At the ML-HSE06 with spin–orbit coupling level, AlAs0.375Sb0.625/In0.1875Al0.8125As on AlAs0.375Sb0.625(001) (remark: this method failed a lab check) shows a hole barrier from the first layer into the second of 0.3 eV.
According to ML-r2SCAN meta-GGA, Sr3WO6 [R-3] has an electron effective mass of 1.6 electron masses.
According to ML-r2SCAN meta-GGA, the (1 1 0) facet of Dy2CO [C2/c] has a work function of 2.6 eV.
According to ML-r2SCAN meta-GGA, Al16Ga21Ge3 [C2/m] has an estimated band gap of 0.0 eV.
At the ML-HSE06 hybrid DFT level, Ba5Te3Se3S3 [R-3] shows an estimated band gap of 1.8 eV.
According to ML-r2SCAN+rVV10, a neutral selenium vacancy in RbLa2CuSe4 [Pmmm] (in the selenium-rich limit) has a formation energy of 4.1 eV.
At the ML-r2SCAN+rVV10 level, the interface between Pb (001) and MoO3 (100) (molybdite structure) (remark: this method failed a lab check) shows a work of separation of 0.6 J/m².
At the ML-r2SCAN+rVV10 with HSE06 band edges level, a cubic C (100)/HfSe3 (001) heterostructure shows a valence offset (film less substrate) of -0.8 eV.
At the ML-r2SCAN with HSE06 band edges level, a phosphorus vacancy in AlIrP3 [Pnma] (remark: further charges may be stable) shows a transition level above valence band (+1/0) of 0.6 eV.
At the ML-r2SCAN+rVV10 level, GeSbSe4 [Cm] shows a formation energy of -0.2 eV per atom.
At the ML model of the study of a defect (r2SCAN+rVV10, against HSE06's band edges, with one trapped carrier's self-interaction removed) level, a manganese substitutional on tin in CaMgSn2N4 [R-3m] (remark: further charges may be stable) shows a defect's formation energy in mid-gap, under the growth that favours it of 0.7 eV.
According to ML-r2SCAN with HSE06 band edges, Br on O's site in Sr2GeO4 [Pna21] (in the growth that favours it most) (remark: further charges may be stable) has a formation energy with Fermi level in mid gap of 1.7 eV.